Within ML-r2SCAN+rVV10, InBiTe in Pnma is found to have a gap slope with pressure of -105 meV/GPa.